Surrogate-model predictions

zinc-blende ZnSe, migration of the As interstitial, q=-1; estimated HSE06; migration barrier: 0.78 eV
LaAlO3 (R-3c), H migration by the interstitial mechanism, rhombohedral, charge +1; surrogate HSE06; migration barrier: 0.5 eV